| Crystal | Space group | System | Functional | Remark | Result |
|---|---|---|---|---|---|
| Mg$_{5}$SrSb$_{4}$ | P$\bar{3}$m1, #164 | $\mathrm{Sb_{i}}$, Δμ at the growth limit of lowest defect ΔH$_{f}$ | ML-r2SCAN with HSE06 band edges | further charges may be stable | energy of defect formation with the Fermi level at the gap centre 2.1 eV |
| MoTe$_{2}$ monolayer/NiAl(110) | - | - | ML-r2SCAN+rVV10 with HSE06 band edges | this method failed a lab check | n-type SBH 0.5 eV |
| AgCuMnSiTe4 | Pc | - | ML-r²SCAN | - | formation energy per atom -0.2 eV atom⁻¹ |
| La2PdAl2 | C2/m | - | ML-r²SCAN | - | estimated band-gap energy 0.0 eV |
| body-centered cubic W | - | dilute Ga solute | ML-r²SCAN | - | solution energy relative to the elemental solute 0.7 eV |
| NiNa$_{4}$O$_{6}$ | Ibam, #72 | (011) surface, from the bulk band edges | ML-r²SCAN | - | E$_{vac}$ − E$_{VBM}$ 3.9 eV |
| amorphous SiO2/HfO2 with an oxide layer of 75% Zr and 25% Li | - | - | ML-r²SCAN | a learned potential made the glass; this method failed a lab check; the HfO2 is largely crystalline | ΔV$_{th}$ -0.36 V |
| PtGaMn$_{2}$Pr$_{2}$S$_{9}$ | Cmm2, #35 | - | ML-r²SCAN | - | B$_{0}$ 67 GPa |
| EuCuSF | P4/nmm | F on S's site, in the growth that favours it most | ML-r2SCAN with HSE06 band edges | further charges may be stable | energy of defect formation with the Fermi level at the gap centre 2.1 eV |
| SnC | P$\bar{6}$m2, #187 | - | ML-r²SCAN | - | B$_{0}$ 117 GPa |
| K$_{4}$Mn$_{2}$CO$_{3}$ | Amm2, #38 | - | ML-GW (G₀W₀@HSE06) | - | estimated band-gap energy 3.6 eV |
| non-crystalline GaAsTe (atomic ratio Ga:As:Te = 9:19:72) | - | - | an ML model of a learned potential | - | density (d) 5.5 g/cm3 |
| bilayer TcCl3 | - | - | ML-r2SCAN+rVV10 | this method failed a lab check | work of separation W$_{sep}$ 0.23 J/m² |
| Gd$_{4}$TeSeCl$_{8}$ | C2/c, #15 | - | ML-r2SCAN and HSE06 | - | static ε$_{r}$ 12 |
| Sn$_{2}$ZnMgCu$_{4}$S$_{8}$ | P$\bar{4}$2m, #111 | - | ML-r²SCAN | - | direction-averaged phonon thermal conductivity of the isotopically pure crystal at 300 K from the Boltzmann transport equation with r2SCAN 7 W/m-K |
| SnZnBaSe$_{4}$ | Cc, #9 | $\mathrm{Se_{i}}$ | ML-HSE | further charges may be stable | (+1/0) donor level above the valence band 0.5 eV |
| Sr$_{3}$As$_{2}$Se$_{8}$ | P2$_{1}$/c, #14 | - | ML-r2SCAN+rVV10 | - | CBM effective mass 0.5 m₀ |
| NiAg$_{2}$Ba$_{5}$ | I4/mcm, #140 | (103) surface | ML-r²SCAN | - | surface energy per unit area 0.4 J/m² |
| largely disordered AgAl on amorphous Al2O3 with 2 O/nm² between them | - | - | ML-r²SCAN | a learned potential made the glass | work of separation W$_{sep}$ without relaxation 2.5 J/m² |
| Ta24ReTc2 | C2/m | (11-1) surface | ML-r²SCAN | - | vacuum work function 4.0 eV |
| CuTa$_{16}$S$_{4}$ | P$\bar{4}$2m, #111 | Ta and S on each other's sites, charge: 0 | ML-r²SCAN | - | site-exchange energy for two neighboring atoms 1.5 eV |
| Ba4InSn2H2Rh6 | P-3 | - | ML-r²SCAN | - | plasma frequency ω$_{p}$ 2.4 eV |
| P$\bar{3}$m1 SrZn$_{2}$P$_{2}$(10$\bar{1}$1)/Ima2 Ca$_{2}$Al$_{2}$O$_{5}$(010) | - | - | ML-r2SCAN+rVV10 with HSE06 band edges | - | band offset VBM(SrZn$_{2}$P$_{2}$) − VBM(Ca$_{2}$Al$_{2}$O$_{5}$) 3.1 eV |
| OsNbSN | P$\bar{3}$m1, #164 | - | ML-r²SCAN | - | B$_{0}$ 137 GPa |